Machine-learning estimates for known or invented materials

When N at the Se position (N_{Se}) in YSbSe3 (space group P21/m) (growth conditions most conducive to defect formation) is calculated with ML-r2SCAN+rVV10 with HSE06 band edges (remark: further charges may be stable), the E_form (E_F at midgap) is 1.87 eV.
We ran ML-r2SCAN with HSE06 band edges on Cl on O's site in Ta2O5 (space group C2/c) (in the growth that favours it most) (remark: further charges may be stable) and found that its E_form (E_F at midgap) is 0.00 eV.
We ran ML-r2SCAN+rVV10 with HSE06 band edges on a Mg-on-Sr antisite (Mg_{Sr}) in SrMgO2 (space group Pnma) (growth conditions most conducive to defect formation) (remark: further charges may be stable) and found that its E_form (E_F at midgap) is 1.41 eV.
We ran ML-r2SCAN+rVV10 with HSE06 band edges on an In-on-Zn antisite (In_{Zn}) in AgZn2InTe4 (space group I-42m) (growth conditions most conducive to defect formation) (remark: further charges may be stable) and found that its E_form (E_F at midgap) is 0.27 eV.
We ran an ML model of the study of a defect (r2SCAN, against HSE06's band edges, with one trapped carrier's self-interaction removed) on Li at the Ca position (Li_{Ca}) in Ca2RhNbO6 (space group P21/c) (remark: further charges may be stable) and found that its defect formation energy for a midgap Fermi level, minimized over the allowed atomic chemical potentials is 0.46 eV.
We ran ML-r2SCAN with HSE06 band edges on Mg at the La position (Mg_{La}) in lanthanum oxide (space group C2/m) (growth conditions most conducive to defect formation) (remark: further charges may be stable) and found that its E_form (E_F at midgap) is 0.71 eV.
When a H interstitial (H_{i}) in magnesium orthosilicate (space group Fd-3m) (growth conditions most conducive to defect formation) is calculated with ML-r2SCAN with HSE06 band edges (remark: further charges may be stable), the E_form (E_F at midgap) is 2.26 eV.
When interstitial S in PdBC4N4 (space group P-43m) is calculated with an ML model of the study of a defect (r2SCAN, against HSE06's band edges) (remark: further charges may be stable), the defect formation energy for a midgap Fermi level, minimized over the allowed atomic chemical potentials is 2.09 eV.
We ran an ML model of the study of a defect (r2SCAN, against HSE06's band edges) on Ir on Cu's site in RbCu3Te2 (space group P-3m1) (remark: further charges may be stable) and found that its defect formation energy for a midgap Fermi level, minimized over the allowed atomic chemical potentials is 1.86 eV.
We ran ML-r2SCAN+rVV10 with HSE06 band edges on Ge at the As position (Ge_{As}) in CAs (space group C2/m) (growth conditions most conducive to defect formation) (remark: further charges may be stable) and found that its E_form (E_F at midgap) is 0.69 eV.
We ran ML-r2SCAN with HSE06 band edges on an O vacancy (V_{O}) in Sr4Sb2O9 (space group P63/m) (growth conditions most conducive to defect formation) (remark: further charges may be stable) and found that its E_form (E_F at midgap) is 1.05 eV.
We ran ML-r2SCAN+rVV10 with HSE06 band edges on Se on P's site in Ga2SbP (space group I-42d) (in the growth that favours it most) (remark: further charges may be stable) and found that its E_form (E_F at midgap) is 0.72 eV.
We ran ML-r2SCAN with HSE06 band edges on N at the O position (N_{O}) in Ba2SrWO6 (space group R-3) (growth conditions most conducive to defect formation) (remark: further charges may be stable) and found that its E_form (E_F at midgap) is 1.69 eV.
We ran ML-r2SCAN+rVV10 with HSE06 band edges on an Al-on-Sr antisite (Al_{Sr}) in SrLaAlS4 (space group P21/m) (growth conditions most conducive to defect formation) (remark: further charges may be stable) and found that its E_form (E_F at midgap) is 1.50 eV.
We ran ML-r2SCAN with HSE06 band edges on Ti at the Al position (Ti_{Al}) in magnesium aluminate (space group Fd-3m) (growth conditions most conducive to defect formation) (remark: further charges may be stable) and found that its E_form (E_F at midgap) is 0.24 eV.
When Cr on In's site in CdInSbTe (space group R3m) (in the growth that favours it most) is calculated with ML-r2SCAN+rVV10 with HSE06 band edges (remark: further charges may be stable), the E_form (E_F at midgap) is 1.48 eV.